Machine-learning estimates, not calculations

The Ni_C-Te_C complex in C (space group Fd-3m) was studied in ML-predicted HSE06 (remark: shallow levels aren't counted), where its transition level below conduction band (+1/0) equals 3.05 eV.

Within estimated HSE06, substitutional As on the O site adjacent to Mg substituting for Hf in monoclinic HfO2 (remark: shallow levels aren't counted) is found to have a transition level below conduction band (+5/+3) of 4.57 eV.

Within ML-predicted HSE06, Mo on Zr's site next to interstitial O in m-ZrO2 (remark: shallow levels aren't counted) is found to have a distance of the 0/-1 level below the conduction band of 1.97 eV.

Within ML-predicted HSE06, the 1NN complex of a single C atom replacing B with one W atom in place of a host B atom in h-BN (space group P63/mmc) (remark: shallow levels aren't counted) is found to have a CBM-referenced depth of ε(+3/+2) of 4.92 eV.